Estimates, from a fitted model

For each compound: ML-estimated Poisson's ratio σ; ML-estimated enthalpy of formation [eV/atom]; ML-estimated thermal conductivity [W/(cm K)]; ML-estimated atomic volume [Å³]; ML-estimated melting point [K]
Nb5Sr2B15 | 0.15, -0.68, 0.427, 10.31, 2885
Al0.5In0.5N | 0.28, -0.83, 0.275, 12.63, 2085
C5H3SN2 | 0.30, 0.16, 0.0331, 11.52, 516
Fe2HfO5 | 0.31, -2.45, 0.059, 11.35, 1911
AsPd6 | 0.39, -0.23, 0.181, 14.91, 1342
SrH2C2O6 | 0.31, -1.84, 0.0134, 10.76, 825
PdTiW | 0.33, -0.29, 0.289, 15.58, 1935
Zn3Si2Ti2N3 [Fm-3m] | 0.24, -0.75, 0.161, 11.98, 1465
Fe2OB4 | 0.24, -0.68, 0.181, 7.86, 1920
Zr10Rb3Ge11 | 0.24, -0.73, 0.059, 22.1, 1787
Pt2W5 | 0.32, -0.10, 0.154, 15.50, 2624
GaNi3B2 | 0.31, -0.31, 0.335, 9.48, 1327
TmPS4 | 0.28, -1.18, 0.0211, 22.5, 1261
CaCSeO5 | 0.29, -1.86, 0.0218, 13.36, 1033
FeCo3B2 | 0.28, -0.29, 0.230, 8.89, 1615
Zr3Si0.62Ge0.38C2 | 0.21, -1.00, 0.227, 14.93, 2690
YBe13 | 0.10, -0.18, 0.59, 9.54, 1881
cubic GaTi4O8 [F-43m] | 0.33, -3.04, 0.0296, 10.63, 1960
GdK3Se7Si2 | 0.27, -1.30, 0.0069, 29.0, 1130